{"formula": "Pt3Sn(111) on top of CoSi(110) (FeSi structure)", "xc": "ML-r²SCAN+rVV10", "remark": "this method failed a lab check", "work of adhesion (at most twice the metal's surface energy) [J/m²]": 3.04}
{"formula": "Al(001) on top of Ti-terminated Ti5Si3(0001) (Mn5Si3 structure)", "xc": "ML-r²SCAN+rVV10", "remark": "this method failed a lab check", "work of adhesion (at most twice the metal's surface energy) [J/m²]": 2.39}